Rough figures, taken from calculations and perturbed at random

baddeleyite-type hafnium oxide, Ti$_{Hf}$-N$_{i}$ / approximate HSE06 (remark: Ti_Hf–N_i can rearrange into a lower defect) / trap depth E$_{c}$ − E$_{t}$ (+3/+2) 4.13 eV
wurtzite gallium nitride in P6$_{3}$mc, no. 186, Zn$_{Ga}$-F$_{i}$ / approximate HSE06 (remark: Zn_Ga–F_i(+1) can rearrange into a lower defect; Zn_Ga–F_i can rearrange into a lower defect) / trap depth E$_{c}$ − E$_{t}$ (+1/0) 2.81 eV
monoclinic zirconia, N$_{O}$-Sc$_{Zr}$ / approximate HSE06 / trap depth E$_{c}$ − E$_{t}$ (+1/-2) 3.53 eV
zinc blende cadmium telluride, Ag$_{Cd}$-V$_{Cd}$ / approximate HSE06 (remark: Ag_Cd–v_Cd(-3) is lower with its parts further apart; Ag_Cd–v_Cd can rearrange into a lower defect) / trap depth E$_{c}$ − E$_{t}$ (-2/-3) 0.77 eV
zinc blende ZnSe in F$\bar{4}$3m, no. 216, H$_{i}$ center / approximate HSE06 / trap depth E$_{c}$ − E$_{t}$ (+1/-1) 0.59 eV
corundum (alumina), C$_{O}$-Y$_{Al}$ / approximate HSE06 / trap depth E$_{c}$ − E$_{t}$ (+1/0) 5.29 eV